Neural-network predictions for materials that may not exist (not first-principles results).

| Formula | Space group | System | Functional | Remark | Result |
|---|---|---|---|---|---|
| tetragonal FePt(001) contact to zinc-blende BeTe(110) | - | - | ML-r²SCAN+rVV10 with HSE06 band edges | this method failed a lab check | electron barrier 1.31 eV |
| Y2NiCu3Al4 | P-4m2 | - | ML-r2SCAN | - | plasma frequency 5.28 eV |
| Hf16H12N2In | P-1 | - | ML-HSE06 | - | estimated band gap 0.00 eV |
| Ba2Sm2TiNb2O12 | R-3 | (0001) surface | ML-r2SCAN | 4f levels left out | ionization energy 4.77 eV |
| amorphous MgO0.73N0.18 on GaN | - | - | ML-r²SCAN with hybrid band edges | a learned potential made the glass; this method failed a lab check | electron barrier 0.15 eV |
| Rh4ScY3 | P4/mmm, No. 123 | - | ML-r²SCAN+rVV10 | - | bulk modulus 128 GPa |
| Au4N3Ti4 | P-6m2, No. 187 | V_N×, N-rich | ML-r2SCAN | - | formation energy 3.51 eV |
| Mg3Se4Te8Zn9 | P-1, No. 2 | Te_Zn | ML-r²SCAN+rVV10 with HSE06 band edges | further charges may be stable | transition level above valence band (+1/0) 0.56 eV |
| Cs2SiS4 | C2/m | - | ML-r²SCAN+rVV10 | - | hole mass 2.42 m_e |
| ordered Ba0.5Sr0.5ZnBr4 | I-4, No. 82 | - | ML-r2SCAN | without LO-TO splitting | highest zone-center phonon 201 cm⁻¹ |
| barium zinc pyrophosphate | P-1, No. 2 | Al_Zn | ML-r²SCAN with HSE06 band edges | further charges may be stable | transition level above valence band (+1/0) 5.58 eV |
| O11Si2Ta6 | P-3m1, No. 164 | - | ML-r2SCAN | - | hole mass 2.17 m_e |
| Mn2Zr(21-31) slab | P6/mmm, No. 191 | - | ML-r²SCAN+rVV10 | - | work function 3.75 eV |
| GaAs/In0.3125Ga0.6875As0.125Sb0.875 on In0.75Al0.25P(001) | - | - | ML-HSE06 with spin–orbit coupling | this method failed a lab check | electron barrier from the first layer into the second 0.23 eV |
| CdInPSe | R3m, No. 160 | Na_Cd | an ML model of the study of a defect (r²SCAN+rVV10, against HSE06's band edges, with one trapped carrier's self-interaction removed) | further charges may be stable | defect's formation energy in mid-gap, under the growth that favours it 1.27 eV |
| bismuth in copper at 450 K | - | - | ML-r2SCAN | - | free energy of segregation to grain boundaries -1.05 eV |
| Nb3Se4/AlGaN2(0001) interface | - | - | ML-r²SCAN with HSE06 band edges | this method failed a lab check | electron barrier 0.87 eV |
| amorphous Ge0.14As0.54Te0.23S0.09 | - | - | ML-r²SCAN+D3 | a learned potential made the glass | formation energy 0.07 eV/atom |
| MnTi5 | Cm, No. 8 | - | ML-r2SCAN | - | formation energy -0.01 eV per atom |
| Ni2O4W | I41/amd, No. 141 | - | ML-r²SCAN, quasi-harmonic to first order | - | mean linear thermal expansion at 300 K by r2SCAN 5.7 10⁻⁶/K |
| AlTcZr(01-12) slab | P3m1, No. 156 | - | ML-PBEsol | - | surface energy 2.05 J/m² |
| β-AlIn0.25Ga0.75O3/β-Al0.75In0.5Ga0.75O3 on β-AlGaO3(010) | - | - | an ML model of a dielectric-dependent hybrid with spin–orbit coupling | this method failed a lab check | hole barrier from the first layer into the second -0.16 eV |
| CeCs2Mo3O12(010) slab | P-1, No. 2 | - | an ML model of the study of adsorption in HSE06 (starting from r²SCAN's structures) | - | adsorption energy of OH by HSE06 2.43 eV |
| CaMnAs2O7 | R3 | - | ML-r²SCAN+U | - | electron effective mass 0.46 electron masses |